Output of a DFT surrogate for possibly hypothetical materials (not calculations)

Crystal  Space group  Method  Enthalpy of formation [eV atom⁻¹]
TiCu4B3Pd9  P-31m, #162  ML-r2SCAN meta-GGA  -0.2